Machine-learning estimates for possibly hypothetical materials (not calculations)

Calculations on the (10-10) surface of Na3YF6 (P63cm) with ML-r2SCAN yield an ionization potential of 7.68 eV.

Calculations on Cs3Pa3Zn2Si2As5P5 (P-1) with ML-r²SCANh (remark: without LO-TO splitting) yield a top zone-centre optical mode of 489 1/cm.

With ML-r²SCAN+rVV10, we obtain for monolayer SnSe/Nb2CS2 an unrelaxed work of adhesion of 0.43 J m-2.

With ML-r²SCAN+rVV10, we obtain for amorphous Ge34Sb21Se45 (remark: a learned potential made the glass) an E-modulus of 28.2 GPa.

Calculations on NdCrB4 (Pbam) with ML-r2SCAN yield a compression modulus of 190 GPa.

With ML-HSE06, we obtain for an O vacancy in EuTm2O6 (P-31m) (remark: further charges may be stable; 4f levels left out) a (0/-) acceptor level above the valence band of 1.42 eV.

Calculations on RbTa2SbO8 (P2/c) with ML-r2SCAN yield an isotropic average of the lattice thermal conductivity tensor at 300 K without isotopic disorder (phonon Boltzmann equation, r2SCAN meta-GGA) of 2.87 W m⁻¹ K⁻¹.

With ML-r²SCAN+rVV10, we obtain for V2AlC(0001)/ZrB12(111) (remark: this method failed a lab check) a work of separation of 6.96 J m-2.

With ML-r2SCAN, we obtain for a neutral Ta vacancy in Ti5Ta (P-62m) (Ta-rich) a formation energy E_f of 2.66 eV.

With ML-r²SCAN+rVV10 with HSE06 band edges, we obtain for the ferroelectric orthorhombic HfO2(100)/Ge(110) interface a VBM of HfO2 relative to Ge of -4.40 eV.

With ML-r2SCAN, we obtain for SmCoSb4 (I41md) a compression modulus of 76 GPa.

With ML-r2SCAN, we obtain for Nb2WO8 (Pmn21) (remark: without LO-TO splitting) a top zone-centre optical mode of 1004 1/cm.